MgCr2TeO8 in Cmmm (at T = 300 K) was studied in ML-r2SCAN+U, where its frequency at which the normalised accumulated lattice thermal conductivity reaches 90% equals 252 cm⁻¹.
Au2TeS in C222 (at T = 300 K) was studied in ML-r2SCAN+rVV10, where its frequency at which the normalised accumulated lattice thermal conductivity reaches 90% equals 72 cm⁻¹.
SrZr(AsO4)2 in I-4m2 (at T = 300 K) was studied in ML-r²SCAN, where its frequency at which the normalised accumulated lattice thermal conductivity reaches 90% equals 192 cm⁻¹.
Zn3WN4 in C2/m (at T = 300 K) was studied in ML-r²SCAN, where its frequency at which the normalised accumulated lattice thermal conductivity reaches 90% equals 129 cm⁻¹.